a-Ba23.3Si19.9O44.3N12.5; ML-r²SCAN (remark: a learned potential made the glass); static relative permittivity: 12.9
a-Sn14.2Hf8.2Bi7.1Ga6O64.5; ML-r²SCAN (remark: a learned potential made the glass); static relative permittivity: 17.3
a-Sn19Zn17.5Ga3.2O60.3; ML-r²SCAN (remark: a learned potential made the glass); static relative permittivity: 14.3
a-Si13.4Sn10.2In9.2Ga2.5O64.7; ML-r²SCAN (remark: a learned potential made the glass); static relative permittivity: 10.0
a-Sn21.5Si7.5In5.1O65.8; ML-r²SCAN (remark: a learned potential made the glass); static relative permittivity: 12.3
a-Sn20.1Ga10.4In5.4O64; ML-r²SCAN (remark: a learned potential made the glass); static relative permittivity: 14.1
amorphous silicon titanium oxide (Ti/(Si+Ti) = 0.11); ML-r²SCAN (remark: a learned potential made the glass); static relative permittivity: 4.30
a-Si16.5Ta10.1Hf5.1O68.4; ML-r²SCAN (remark: a learned potential made the glass); static relative permittivity: 8.3
a-K25.3Hf11Ti9.7O54; ML-r²SCAN (remark: a learned potential made the glass); static relative permittivity: 11.5
amorphous Y77Ti23 oxide; ML-r²SCAN (remark: a learned potential made the glass); static relative permittivity: 20.2
a-In12.4Al12Ga9.5Mg7.5O58.5; ML-r²SCAN (remark: a learned potential made the glass); static relative permittivity: 11.6
a-Hf15.4La8.5Si6.5Ta3.8O65.9; ML-r²SCAN (remark: a learned potential made the glass); static relative permittivity: 16.9
amorphous Al58Mg42 oxynitride with 39% N; ML-r²SCAN (remark: a learned potential made the glass); static relative permittivity: 9.8
a-La22.2Hf11.8Ba11.3O27.9N26.8; ML-r²SCAN (remark: a learned potential made the glass); static relative permittivity: 22.4
a-Hf27.6Al4.1Y2.8O65.5; ML-r²SCAN (remark: a learned potential made the glass); static relative permittivity: 18.1
amorphous indium-silver-arsenic-selenium (8 at.% In, 5 at.% Ag, 30 at.% As and 57 at.% Se); ML-r²SCAN (remark: a learned potential made the glass); static relative permittivity: 15.7